crystal	space group	method	specific surface energy [J/m2]
V₂Mn₃Ru₃(11-20) surface	R3m	ML-r2SCAN meta-GGA	2.5